Q: What does ML-r²SCAN give for monoclinic Ni4ZrN4 [P2/c, monoclinic]?
A: The density is 6.8 g/cm3.

Q: What does ML-r²SCAN give for NbNiAsW [P4/mmm]?
A: The elastic stiffness C11 is 334 GPa.

Q: What does ML-r2SCAN+rVV10 give for monoclinic BiYTeS2 [P2_1/m, monoclinic]?
A: The band gap pressure coefficient is -54 meV/GPa.

Task: estimate the ML-r²SCAN result for tetragonal Zr2Mn3Al2Ni [I4/mmm, tetragonal].
Answer: atomisation energy per atom 4.5 eV atom⁻¹

Q: What does ML-r2SCAN+SOC give for triclinic Zr4H10SrN8O6 [P-1, triclinic]?
A: The spin-orbit-induced spin splitting in the valence band is 0.0 meV.

Q: What does ML-r2SCAN+D3 give for orthorhombic Sc3BS6 [Cmc2_1, orthorhombic]?
A: The density is 3.0 g/cm3.

Task: estimate the ML-r2SCAN shifted to the HSE06 gap result for triclinic Li5Bi(P2O7)2 [P-1, triclinic].
Answer: refractive index extrapolated to infinite wavelength 1.7

Q: What does ML-r2SCAN+rVV10 shifted to the HSE06 gap give for PbLaCuS3 [Cmcm]?
A: The refractive index at 589 nm is 3.0.

Q: What does ML-r²SCAN give for BaPtAuGe2 [Aem2]?
A: The reflectivity for light of wavelength 633 nm is 54 %.

Q: What does ML-r2SCAN+U give for Hg3As2WO11 [P21/c]?
A: The elastic stiffness C13 is 57 GPa.

Q: What does ML-r2SCAN+rVV10 with HSE06 band edges give for the cubic YZn(100)/chalcopyrite copper aluminum ditelluride (001) contact (remark: this method failed a lab check)?
A: The Schottky barrier Φp is 0.8 eV.

Task: estimate the ML-r²SCAN result for HoRh2P2 [Pnma] (remark: 4f moments left out).
Answer: net spin moment 0.00 μB/atom

Task: estimate the ML-r²SCAN result for trigonal Sr4Sc2P6Ir7Rh7 [P3m1, trigonal].
Answer: absorptive part of the interband relative permittivity at 5 eV 7.3

Task: estimate the ML-r²SCAN result for monoclinic Co3Si8Pd2Rh3 [P2_1/m, monoclinic].
Answer: K/μ 2.1

Task: estimate the ML-r²SCAN result for orthorhombic Ba2AgMg2Si [Ibam, orthorhombic].
Answer: reflectivity for light of wavelength 633 nm 52 %

Q: What does ML-r²SCAN give for monoclinic LaPt3Au9 [C2/m, monoclinic]?
A: The ρλ along the worst axis is 25 ×10⁻¹⁶ Ω m².